Crystal	Symmetry	Case	Functional	Remark	Result
SrMg3(CO3)4	R32	-	ML-r²SCAN	-	ε_∞ 2.64
cubic BaCoSb	P2_13, #198	-	ML-r²SCAN	-	incompressibility 48.8 GPa
hexagonal K2SrSi2O5(CO3)	P6_322, #182	-	ML-r²SCAN	-	electron effective mass 0.57 m₀
monoclinic Fe2AuTe4	C2/m, #12	-	ML-HSE06	-	predicted bandgap 0.00 eV
film of fcc Ag(111) on trigonal SrMg2Sb2(0001)	-	-	ML-r²SCAN+rVV10 with HSE06 band edges	this method failed a lab check	electron barrier height 0.59 eV
tetragonal Na2ZnSnS4	I-42m, #121	-	ML-r²SCAN	-	isotopically pure average lattice thermal conductivity at room temperature (r2SCAN, BTE) 1.83 W m-1 K-1
cubic CaS(100)/tetragonal CuGaSe2(101) stack	-	-	ML-r²SCAN+rVV10 with HSE06 band edges	-	ΔE_v (CaS relative to CuGaSe2) -0.88 eV
RbTh2Sb3	P-3m1	at 300 K	ML-r²SCAN	-	phonon thermal conductivity of the isotopically pure crystal 2.54 W m-1 K-1
(20-1)-oriented monoclinic AlPt2S6 surface	C2/m, #12	-	ML-r²SCAN+D4	-	E_vac − E_F 6.18 eV
hexagonal Hf6GeBi2	P-62m, #189	-	ML-r²SCAN	-	heat of formation -0.35 eV atom⁻¹
glassy As0.4Te0.34Ti0.18Se0.08	-	-	ML-r²SCAN with HSE06's shift	a learned potential made the glass; this method failed a lab check	predicted E_g (Tauc) 0.99 eV
(310)-oriented monoclinic Ac2Se3 surface	P2_1/m, #11	-	ML-r²SCAN+rVV10	-	E_vac − E_VBM 5.26 eV
vanadium in tungsten at 750 K	-	-	ML-r²SCAN	-	free energy of solute segregation to grain boundaries -0.16 eV
amorphous SiO2/HfO2 gate stack with 75% Ga–25% Ge oxide dipole layer	-	-	ML-r²SCAN	a learned potential made the glass; this method failed a lab check; the HfO2 is largely crystalline	ΔV_T 0.111 V
Ta3Sn in contact with AlGaAs2(001)	-	-	ML-r²SCAN	-	specific interfacial energy 0.82 J/m²
tetragonal AgAc2O4	P4/ncc, #130	-	ML-r²SCAN	-	heat of formation -2.69 eV atom⁻¹
tetragonal Zn3Ga5Hg2N10	P-42m, #111	-	ML-r²SCAN	-	intrinsic resistivity at 300 K 45.5 uOhm cm
HfSi2 in contact with InGaAs2(110)	-	-	ML-r²SCAN	-	specific interfacial energy 0.55 J/m²
glassy Te0.45As0.23Se0.16Ge0.09Sb0.07	-	-	ML-r²SCAN+D3	a learned potential made the glass	form. energy 0.04 eV atom⁻¹
β-Mo2N(001)/tetragonal Cu2CdSiTe4(001) interface	-	-	ML-r²SCAN+rVV10	this method failed a lab check	work of separation 1.65 J/m²
(10-17)-oriented rhombohedral Y2CuTe surface	R-3m, #166	-	ML-r²SCAN	-	E_vac − E_F 3.38 eV
W	Im-3m	dilute Co solute	ML-r²SCAN	-	enthalpy of solution from the pure element 1.19 eV
a-Ta0.69Hf0.2Ga0.11	-	-	ML-r²SCAN	a learned potential made the glass	mass density 14.85 g/cm^3
monoclinic Sr2CuTaO6	C2/m, #12	Nb-for-Cu substitution (Nb_{Cu})	ML-HSE06	further charges may be stable	(0/-) level relative to the valence band maximum 2.08 eV